formula; theory; mass density [g/cc]
amorphous Si19As11Te70; an ML model of a learned potential; 4.81
melt-quenched amorphous GeAsSeS (atomic ratio Ge:As:Se:S = 11:35:41:13); an ML model of a learned potential; 3.93
amorphous Ti44Si33Mg23 oxide; an ML model of a learned potential; 3.27
melt-quenched amorphous Al₂₃.₉Si₉.₃Y₇.₃O₄₇.₆N₁₁.₉; an ML model of a learned potential; 3.36
melt-quenched amorphous Y₁₇.₅Lu₁₁Si₉.₅O₆₁.₉; an ML model of a learned potential; 4.84
melt-quenched amorphous Si₃₅.₅Ta₁.₅O₃₉.₇N₂₃.₃; an ML model of a learned potential; 2.88
melt-quenched amorphous La₃₇.₇Al₄.₇O₄₆.₂N₁₁.₅; an ML model of a learned potential; 5.63
melt-quenched amorphous Si₂₀.₅La₁₀.₈Al₄.₇O₆₄.₁; an ML model of a learned potential; 3.65